Estimates for ideal, clean interfaces

estimated r²SCAN+rVV10 gives rhombohedral Ti5Al2C3(0001)/CsCl-type TbMg(100) a work of separation of 2.96 J/m².